Ag$_{2}$CdSnTe$_{4}$ (I$\bar{4}$2m) by ML-r²SCAN+rVV10 → effective mass of conduction electrons within the a–b plane 0.061 m_0